These calculated values have been blurred a little, so none is exact

Q: What does approximate HSE06 give for substitutional niobium on the hafnium site complexed with substitutional lanthanum on the hafnium site in monoclinic HfO2?
A: The (+/0) CTL above the VBM is 0.44 eV.